Estimates for ideal, clean interfaces

tetragonal In (101) on top of cubic Lu₂O₃ (110) / ML-estimated r2SCAN+rVV10 (remark: this method failed a lab check: work of separation) / work of separation 0.88 J/m2
Fm-3m Pd(110) on Pm-3m Pd3Sn(100) / ML-estimated r2SCAN+rVV10 / work of separation 3.16 J/m2
hexagonal Nb₅N₆ (0001) on top of rhombohedral MgTiO₃ (0001) / ML-estimated r2SCAN+rVV10 (remark: this method failed a lab check: work of separation) / work of separation 3.33 J/m2
cubic HfMo₂ (110) on top of tetragonal WSi₂ (001) / ML-estimated r2SCAN+rVV10 / work of separation 4.65 J/m2